At the ML-r2SCAN with HSE06 band edges level, diamond (001) contacted by Be5Au (remark: this method failed a lab check) shows an n-SBH of 4.46 eV.

According to ML-r2SCAN with HSE06 band edges, F-terminated diamond (001) contacted by rhodium monoarsenide (remark: this method failed a lab check) has an n-SBH of 1.76 eV.

According to ML-r2SCAN with HSE06 band edges, zinc telluride (110) contacted by dicobalt silicide (remark: this method failed a lab check) has an n-SBH of 1.07 eV.

At the ML-r2SCAN with HSE06 band edges level, germanium (110) contacted by erbium monosulfide (remark: this method failed a lab check; 4f levels left out) shows an n-SBH of 0.77 eV.